ML estimates (not calculations)

crystal  space group  case  method  remark  result
AgAl5S8  F-43m  interstitial Fe  an ML model of the study of a defect (r2SCAN, against HSE06's band edges)  further charges may be stable  defect's formation energy in mid-gap, under the growth that favours it 1.9 eV
LaZnPO  P4/nmm, #129  antisite O on the P sublattice, in the growth limit that most favours this defect  ML-r2SCAN with HSE06 band edges  further charges may be stable  formation energy with Fermi level in mid gap 1.6 eV
Mg<sub>4</sub>GeS<sub>5</sub>  R-3m, #166  substitutional Al on the Mg site, in the growth limit that most favours this defect  ML-r2SCAN+rVV10 with HSE06 band edges  further charges may be stable  formation energy with Fermi level in mid gap 0.7 eV
Sr<sub>2</sub>Sc<sub>2</sub>O<sub>5</sub>  Ima2, #46  interstitial Sr, in the growth limit that most favours this defect  ML-r2SCAN with HSE06 band edges  further charges may be stable  formation energy with Fermi level in mid gap 0.9 eV
AuInSe<sub>2</sub>  P4<sub>2</sub>/m, #84  antisite In on the Au sublattice, in the growth limit that most favours this defect  ML-r2SCAN+rVV10 with HSE06 band edges  further charges may be stable  formation energy with Fermi level in mid gap 0.9 eV
CdAl<sub>4</sub>P<sub>4</sub>Se  R3m, #160  Cd vacancy, in the growth limit that most favours this defect  ML-r2SCAN with HSE06 band edges  further charges may be stable  formation energy with Fermi level in mid gap 1.3 eV
LGSe  I-42d, #122  substitutional Zn on the Ga site, in the growth limit that most favours this defect  ML-r2SCAN with HSE06 band edges  further charges may be stable  formation energy with Fermi level in mid gap 0.0 eV
V<sub>2</sub>RuSi<sub>6</sub>  C2, #5  vanadium vacancy, in the growth limit that most favours this defect  ML-r2SCAN with HSE06 band edges  further charges may be stable  formation energy with Fermi level in mid gap 2.0 eV
Ag<sub>2</sub>CdGeTeSe<sub>3</sub>  Cm, #8  antisite Ge on the Cd sublattice, in the growth limit that most favours this defect  ML-r2SCAN with HSE06 band edges  further charges may be stable  formation energy with Fermi level in mid gap 0.8 eV
CsLiS  P4/nmm, #129  Li vacancy, in the growth limit that most favours this defect  ML-r2SCAN with HSE06 band edges  further charges may be stable  formation energy with Fermi level in mid gap 0.0 eV
AlZnLa3S7  P63  vacancy on the sulfur sublattice, Δμ at the growth limit of lowest defect ΔHf  ML-r2SCAN with HSE06 band edges  further charges may be stable  formation energy with Fermi level in mid gap 1.1 eV
Te<sub>7</sub>O<sub>6</sub>F<sub>30</sub>  R-3, #148  substitutional Sb on the Te site  an ML model of the study of a defect (r2SCAN+rVV10, against HSE06's band edges, with one trapped carrier's self-interaction removed)  further charges may be stable  defect's formation energy in mid-gap, under the growth that favours it 1.5 eV
In<sub>7</sub>AlAs<sub>8</sub>  F-43m, #216  substitutional O on the As site, in the growth limit that most favours this defect  ML-r2SCAN+rVV10 with HSE06 band edges  further charges may be stable  formation energy with Fermi level in mid gap 3.2 eV
Nb<sub>2</sub>Pt<sub>3</sub>S<sub>8</sub>  Pbam, #55  substitutional Ti on the Nb site, in the growth limit that most favours this defect  ML-r2SCAN with HSE06 band edges  further charges may be stable  formation energy with Fermi level in mid gap 0.4 eV
barium uranate(IV)  P-42<sub>1</sub>c, #114  H at an interstitial site, in the growth limit that most favours this defect  ML-r2SCAN with HSE06 band edges  further charges may be stable  formation energy with Fermi level in mid gap 1.2 eV
strontium nitride fluoride  Fddd, #70  N vacancy, in the growth limit that most favours this defect  ML-r2SCAN with HSE06 band edges  further charges may be stable  formation energy with Fermi level in mid gap 0.2 eV
BaSrTe2O2Se2  P3m1  Hf on Sr's site, in the growth that favours it most  ML-r2SCAN with HSE06 band edges  further charges may be stable  formation energy with Fermi level in mid gap 3.3 eV
AgSc4F13  I-4  Sc on Ag's site, in the growth that favours it most  ML-r2SCAN with HSE06 band edges  further charges may be stable  formation energy with Fermi level in mid gap 2.5 eV
InBi3O6  R-3  interstitial Br, in the growth that favours it most  ML-r2SCAN with HSE06 band edges  further charges may be stable  formation energy with Fermi level in mid gap 2.5 eV
Cs<sub>2</sub>PbO<sub>2</sub>  P-1, #2  substitutional Cu on the Pb site  an ML model of the study of a defect (r2SCAN+rVV10, against HSE06's band edges)  further charges may be stable  defect's formation energy in mid-gap, under the growth that favours it 0.8 eV
β-bismuth niobate  -  Li at an interstitial site  an ML model of the study of a defect (r2SCAN, against HSE06's band edges)  further charges may be stable  defect's formation energy in mid-gap, under the growth that favours it 0.4 eV
P  P-1  Se on P's site, in the growth that favours it most  ML-r2SCAN+rVV10 with HSE06 band edges  further charges may be stable  formation energy with Fermi level in mid gap 0.8 eV
Ga<sub>2</sub>GeO<sub>4</sub>  Pnma, #62  substitutional Sn on the Ga site, in the growth limit that most favours this defect  ML-r2SCAN with HSE06 band edges  further charges may be stable  formation energy with Fermi level in mid gap 1.2 eV
cadmium germanium arsenide  I-42d, #122  substitutional Ga on the Ge site, in the growth limit that most favours this defect  ML-r2SCAN+rVV10 with HSE06 band edges  further charges may be stable  formation energy with Fermi level in mid gap 0.2 eV